| crystal | space group | system | functional | result |
|---|---|---|---|---|
| LaAlGa2 | P-3m1, trigonal | V_La× defect, under lanthanum-rich conditions | ML-r²SCAN | formation enthalpy 3.4 eV |
| Ni(001) on MoO3(100) (molybdite structure) | - | - | ML-r2SCAN+rVV10 with HSE06 band edges | Schottky barrier height for electrons 0.4 eV |
| Ta12VO33 | C2, monoclinic | - | ML-r²SCAN | formation energy -3.0 eV per atom |
| Ca5TaN5 | Pbcm, orthorhombic | - | ML-r²SCAN | effective hole mass 4 m₀ |